{"formula": "Dy0.8Si0.2O1.6 gate dielectric on 1L-WSe2", "xc": "ML-r²SCAN with hybrid band edges", "remark": "a learned potential made the glass; this method failed a lab check; 4f levels left out", "conduction band step from WSe2 to Dy0.8Si0.2O1.6 [eV]": 2.60}
{"formula": "Zr2Ta2O9 gate dielectric on GaN", "xc": "ML-r²SCAN with hybrid band edges", "remark": "a learned potential made the glass; this method failed a lab check", "conduction band step from GaN to Zr2Ta2O9 [eV]": 1.32}
{"formula": "amorphous Ta2O5 on SiGe3", "xc": "ML-r²SCAN with hybrid band edges", "remark": "a learned potential made the glass; this method failed a lab check", "conduction band step from SiGe3 to Ta2O5 [eV]": 1.19}
{"formula": "Hf0.7Si0.3O1.71N0.19 gate dielectric on Si", "xc": "ML-r²SCAN with hybrid band edges", "remark": "a learned potential made the glass; this method failed a lab check", "conduction band step from Si to Hf0.7Si0.3O1.71N0.19 [eV]": 1.58}
{"formula": "Al0.6Dy0.4O1.5 gate dielectric on 4H-SiC", "xc": "ML-r²SCAN with hybrid band edges", "remark": "a learned potential made the glass; this method failed a lab check; 4f levels left out", "conduction band step from 4H-SiC to Al0.6Dy0.4O1.5 [eV]": 0.75}
{"formula": "Hf0.7P0.3O1.84N0.2 gate dielectric on GaN", "xc": "ML-r²SCAN with hybrid band edges", "remark": "a learned potential made the glass; this method failed a lab check", "conduction band step from GaN to Hf0.7P0.3O1.84N0.2 [eV]": 2.50}
{"formula": "Si0.7Nb0.3O2.15 gate dielectric on GaN", "xc": "ML-r²SCAN with hybrid band edges", "remark": "a learned potential made the glass; this method failed a lab check", "conduction band step from GaN to Si0.7Nb0.3O2.15 [eV]": 1.89}
{"formula": "Si0.7Pr0.3O1.85 gate dielectric on InAlAs2", "xc": "ML-r²SCAN with hybrid band edges", "remark": "a learned potential made the glass; this method failed a lab check; 4f levels left out", "conduction band step from InAlAs2 to Si0.7Pr0.3O1.85 [eV]": 2.66}
{"formula": "Zr0.8Ge0.2O2 gate dielectric on 1L-WS2", "xc": "ML-r²SCAN with hybrid band edges", "remark": "a learned potential made the glass; this method failed a lab check", "conduction band step from WS2 to Zr0.8Ge0.2O2 [eV]": 1.37}
{"formula": "Hf0.7Ge0.3O2 gate dielectric on 4H-SiC", "xc": "ML-r²SCAN with hybrid band edges", "remark": "a learned potential made the glass; this method failed a lab check", "conduction band step from 4H-SiC to Hf0.7Ge0.3O2 [eV]": 0.83}
{"formula": "Si0.8Al0.2O1.9 gate dielectric on 3C-SiC", "xc": "ML-r²SCAN with hybrid band edges", "remark": "a learned potential made the glass; this method failed a lab check", "conduction band step from 3C-SiC to Si0.8Al0.2O1.9 [eV]": 3.54}
{"formula": "Ta2Zr2O9 gate dielectric on GaN", "xc": "ML-r²SCAN with hybrid band edges", "remark": "a learned potential made the glass; this method failed a lab check", "conduction band step from GaN to Ta2Zr2O9 [eV]": 1.32}